These notes report only estimates from a machine-learned model of what the named methods would give, not calculations or measurements. Some random noise has been added.

If you need the E_bind (neutral pair from neutral constituents, isolated defects minus complex) for the H–Sr complex (H_i–Sr_Zn) in B4 zinc(II) oxide, surrogate HSE gives 1.0 eV.
For the dopant-decorated vacancy C2BV in diamond cubic Si (Fd-3m), the total neutral-cluster binding energy at the surrogate HSE level of theory is 1.3 eV.
Evaluating the work of adhesion (energy per area to part the interface into relaxed surfaces, leaving the impurity where the energy is lower) for Ru(0001) deposited over 0.19 ML of C on MgGa2O4(001) (remark: not checked against measurements) with surrogate r²SCAN gives 0.5 J/m2.
For Sn occupying one Si site where Nb2O5 meets Si(001) (remark: an idealized interface; a learned potential made the glass), the segregation energy (final minus initial energy as the dopant leaves the semiconductor interior for the best interface site) at the surrogate r²SCAN level of theory is about -0.6 eV.
We consider the (Ru_Ge–Sc_Ge) defect complex in zincblende Si0.5Ge0.5 (F-43m, cubic, compositionally ordered alloy), for which the surrogate HSE pairing energy (energy cost of separating the pair) for neutral pair from neutral constituents is about 0.7 eV.
Within surrogate r2SCAN+rVV10, the impurity-modified work of separation for the Cu3Au(111)/SrO(001) interface after the addition of B at an areal density of 12.9 nm^-2 (remark: this method failed a lab check: a work of adhesion's change between two substrates) comes to 1.80 J/m2.
The surrogate HSE functional places the capture energy (drop in energy on adding one neutral interstitial to the neutral cluster) for Al at an interstitial site trapped by the SeV cluster in α-Ge at 4.93 eV.
With the surrogate HSE functional, the binding energy (positive if they attract) (between neutral defects) for Ge-site Br adjacent to a H interstitial in zinc-blende Si$_{0.5}$Ge$_{0.5}$ (ordered arrangement of the alloy atoms) works out to 2.4 eV.
The binding energy for neutral pair from neutral constituents (energy cost of separating the pair) obtained with surrogate HSE for the Zr–Pd complex (Zr_Sr–Pd_i) in antiferrodistortive strontium titanate is 2.1 eV.
According to surrogate HSE, the E_bind (positive means attraction) for neutral pair from neutral constituents for Cu_Si-Nb_i in zincblende Si0.5Ge0.5 (ordered alloy structure) equals 2.34 eV.
We consider a film of Au(001) on Pd2Si(11-21) with Mn at a coverage of 0.53 ML at the interface (remark: not checked against measurements), for which the surrogate r²SCAN separation energy per unit area (after relaxation, impurity kept on the side that minimizes the energy) is 2.3 J/m2.
